Machine-learning estimates, not calculations

Crystal, Symmetry, Case, Theory, Remark, Result
quartz (SiO2), P3221, Al–Cu complex (Al(Si)–Cu(Si)), ML-predicted DFT-HSE06, shallow levels aren't counted, (+/0) CTL above the VBM 0.22 eV
monoclinic ZrO2, -, Ta–Na complex (Ta(Zr)–Na(i)), ML-DFT-HSE06, shallow levels aren't counted, (0/-) CTL above the VBM 5.14 eV
2H-AlN, -, Te–vacancy complex (Te(N)–V(Al)), estimated DFT-HSE06, shallow levels aren't counted, (3+/2+) CTL above the VBM 0.96 eV
beta-Si3N4, -, Hf–Nb complex (Hf(Si)–Nb(Si)), estimated DFT-HSE06, shallow levels aren't counted, (-/2-) CTL above the VBM 4.89 eV